Rough figures, taken from calculations and perturbed at random.

[approximate r2SCAN (VASP, relaxed, spin orbit: False)] The electron SBH shift for the Si/amorphous Ti0.50Si0.50 interface (sample 9) with In in place of Si at site 3 of layer 2 (neighboring atoms: 2 Ti and 3 Si) is about 0.1 eV.
For a lanthanum substitutional on zirconium adjacent to a nitrogen substitutional on oxygen in ordered Hf0.5Zr0.5O2 (Pc, ordered mixed crystal), we find the approximate HSE06 charge-state transition level (0/+) referenced to the VBM to be about 2.13 eV.
In the case of Li migration by the interstitial mechanism in GaAs (F-43m, zinc-blende, charge +1), the E_mig for 3D diffusion from approximate HSE06 is 0.40 eV.
We consider interstitial chlorine (Cl_i) diffusion in germanium dioxide (GeO2) (P3_121, α-quartz, -1 charge state), for which the approximate HSE06 energy barrier for migration along [0 0 1] is 0.05 eV.
With approximate r2SCAN+rVV10 with HSE06 band edges, the ΔE_c (top layer relative to the bottom layer) for monolayer ScOBr stacked on monolayer CdBr2 is 0.41 eV.
We report the approximate HSE06 charge-state transition level (0/+) referenced to the VBM for an aluminum substitutional on zinc adjacent to a nitrogen substitutional on oxygen in wurtzite zinc oxide (P6_3mc) as 0.31 eV.
The approximate r2SCAN+rVV10 with HSE06 band edges ΔE_v (film relative to the substrate) for ZnSb2O6(100) [P4_2/mnm] on a RuGe(100) [P2_13] substrate is -3.56 eV.
With approximate r2SCAN+rVV10 with HSE06 band edges, the ΔE_c (film relative to the substrate) for GeTe(100) [Fm-3m] on a MoTe2(0001) [P6_3/mmc] substrate is about -0.4 eV.
As for a vacancy of In next to a vacancy of P in zinc-blende InP (F-43m), the charge-state transition level (2-/0) under the CBM with approximate HSE06 comes out at 0.20 eV.
In this work, the impurity segregation energy (interface minus bulk Si0.5Ge0.5) for nitrogen substituted for germanium or silicon at the interface of Si0.5Ge0.5 grown on Si(001) (incorporated dose: 1.69x10^14 at/cm2) (remark: another sort of site lies lower; the alloy is an ordered stand-in) at the approximate r²SCAN level is about -0.24 eV.
At the approximate r²SCAN level, the ΔE_seg (deepest site) for the Hg impurity in Pd at T = 450 K is -0.2 eV.
In the case of the NiSi/ZnS(001) interface (remark: this method failed a lab check: a barrier's change between two contacts on one III–V crystal; this method failed a lab check: a barrier's change between two nitrides or other such compounds on Si or Ge), the hole Schottky barrier from approximate r2SCAN with HSE06 band edges is 1.76 eV.
Checked the approximate r²SCAN impurity segregation energy (interface minus bulk Al0.25Ga0.75N) for the Al0.25Ga0.75N/GaN(0001) heterojunction with an interfacial Cu interstitial (incorporated dose: 2.85x10^14 at/cm2) and got about 0.0 eV.
In the case of a nitrogen substitutional on oxygen adjacent to a hydrogen interstitial defect in rutile tin dioxide (P4_2/mnm), the charge-state transition level (0/+) referenced to the VBM from approximate PBE0 is 0.69 eV.
